Every entry in this file is a machine-learned estimate of what the listed functional would return, not a calculated or measured result. Some random noise has been added.

Estimated r2SCAN puts the relaxed separation energy per unit area for an interface holding 0.45 ML of O between Pt(001) and O-ended PdCoO2(0001) (delafossite structure) (remark: not checked against measurements) at 0.4 J/m².
We consider AgMg(110) on CuAl2-type W2B(101) with 0.81 ML of B where the two meet (remark: this method has passed no lab check, and failed one on pairs that react), for which the estimated r2SCAN+rVV10 relaxed separation energy per unit area is 2.5 J/m2.
Within the estimated r2SCAN approximation, the relaxed adhesion energy (work per area to split the interface, minimized over which surface keeps the impurity) for Cu(111)/spinel-type MgGa2O4(001) with H impurities at 9.4e14 cm⁻² between film and substrate (remark: not checked against measurements) takes the value 0.3 J/m2.
For reference, the estimated r2SCAN relaxed separation work for the Cr(110)/TaN-ended ε-TaN-type TaN(11-21) interface after the addition of 4.3e14 B atoms per square centimetre (remark: not checked against measurements) is 3.7 J/m2.
Q: What is the estimated r2SCAN separation energy per unit area (after relaxation, impurity kept on the side that minimizes the energy) for Fe(110) on MnP-type NiGe(011) with O impurities at 6.5e14 cm⁻² where the two meet (remark: not checked against measurements)? A: 1.25 J/m2.
Turning to the TiN(001)/tetragonal zirconia-type HfO2(101) interface with an amount of H equivalent to 0.20 ML (remark: this method failed a lab check: a work of adhesion's change between two substrates), the estimated r2SCAN+rVV10 relaxed work of separation (impurity left on the energetically preferred surface) amounts to about 1.4 J/m2.
Here the relaxed work of separation (impurity left on the energetically preferred surface) for the Cu(111)/MgF2(100) (rutile structure) boundary decorated with a sheet density of 1.1e15 H atoms per cm² (remark: not checked against measurements) is given by estimated r2SCAN as 0.04 J/m2.
The table lists the estimated r2SCAN+rVV10 relaxed work of separation for fluorite-type CaF2(111) coated with Pt(111), with H impurities at 1.1e15 cm⁻² at the boundary (remark: this method failed a lab check: a work of adhesion's change between two substrates) as about 0.4 J/m².
This section concerns the V(110)/HfC(110) (rock salt structure) interface after the addition of 7.7e14 atoms/cm² of F (remark: not checked against measurements), whose relaxed adhesion energy (work per area to split the interface, minimized over which surface keeps the impurity) in estimated r2SCAN is about 1.73 J/m².
Within estimated r2SCAN, the relaxed work of separation (impurity left on the energetically preferred surface) for Ta(110) in contact with MoSi2(001) (molybdenum disilicide structure) across an interface containing 1.2e15 atoms/cm² of N (remark: not checked against measurements) comes to 1.11 J/m².
This section concerns the Au(001)/scheelite-type HfGeO4(001) interface after the addition of 8.5e14 atoms/cm² of C (remark: this method failed a lab check: a work of adhesion's change between two substrates), whose relaxed work of separation in estimated r2SCAN+rVV10 is about 0.7 J/m2.
